Source of all values: a machine-learned model estimating the named method's output, not calculations or measurements. Some random noise has been added.

Entry for tungsten (110)/niobium pentoxide (110) (B-type pentoxide structure) with 1/2 ML of chlorine between film and substrate (remark: not checked against measurements): surrogate r2SCAN meta-GGA interfacial work of separation = 0.10 J/m².
This section concerns an interface holding fluorine at 9.8 atoms per nm² between zinc (0001) and W-ended tungsten carbide (0001) (tungsten carbide structure) (remark: not checked against measurements), whose relaxed film-substrate work of separation in surrogate r2SCAN meta-GGA is 0.2 J/m².
The surrogate r2SCAN+rVV10 functional places the film-substrate work of separation (including relaxation, with the impurity remaining on the surface where it is more stable) for aluminum (111) bonded to B-ended zirconium diboride (0001) (aluminium diboride structure) with oxygen impurities at 1.2e15 cm⁻² in between (remark: this method has passed no lab check, and failed one on pairs that react) at 2.22 J/m².
For an overlayer of titanium (0001) on Ga-ended Ti$_{2}$GaC (0001) (211 MAX structure) with boron impurities at 5.3e14 cm⁻² at the buried interface (remark: not checked against measurements), the work of separation (relaxed separated slabs minus the joined interface, per unit area, with the impurity on its preferred side) at the surrogate r2SCAN meta-GGA level of theory is 3.2 J/m².
Property: relaxed film-substrate work of separation; system: the sodium (110)/Si-ended cobalt monosilicide (111) (FeSi structure) interface after the addition of 1.3e15 carbon atoms per square centimetre (remark: this method has passed no lab check, and failed one on pairs that react); surrogate r2SCAN+rVV10 value: 1.9 J/m².
In the surrogate r2SCAN+rVV10 description of the antimony (0001)/alumina (100) (β-gallia structure) stack with oxygen at 1.17 monolayer coverage between the layers (remark: this method failed a lab check: a work of adhesion's change between two substrates), the relaxed work of separation is 0.5 J/m².
